formula  symmetry  system  method  ionization potential [eV]
(103) Rb₂KYH₆ surface  P4/mmm, No. 123  -  ML-r2SCAN meta-GGA  4.1
(110) CsNaTiO₃ surface  Cmcm, No. 63  -  ML-r2SCAN meta-GGA  3.7
(0001) Cu₂HfI₆ surface  R3̄, No. 148  -  ML-r2SCAN meta-GGA  5.6
(100) TlAsBr₄ surface  Pbcm, No. 57  -  ML-r2SCAN meta-GGA  6.5
(0001) NaSiIO₆ surface  P312, No. 149  -  ML-r2SCAN+rVV10  6.0
(100) MgHfN₂ surface  I4₁/amd, No. 141  -  ML-r2SCAN meta-GGA  4.1
(203̄) Ca₃Y₂S₆ surface  C2/m, No. 12  -  ML-r2SCAN meta-GGA  5.3
Na2SrMnTi2O8  P21/c  (010) surface  ML-r2SCAN+U  5.9
TeSnSe  Pbca  (001) surface  ML-r2SCAN+rVV10  5.4
(100) AuAs₂ surface  P2₁/c, No. 14  -  ML-r2SCAN meta-GGA  4.7
LiCaBi  F-43m  (110) surface  ML-r2SCAN+rVV10  4.0
(001) Ba₂TeO₅ surface  Pnma, No. 62  -  ML-r2SCAN meta-GGA  4.3